| compound | space group | theory | smallest principal Drude plasma energy ħω_p [eV] |
|---|---|---|---|
| Y2Sc4Ge3S3 | P2/m | ML-DFT (r2SCAN) | 2.0 |
| monoclinic Al$_2$La$_3$I$_2$ | #12 | ML-r2SCAN+rVV10 | 1.1 |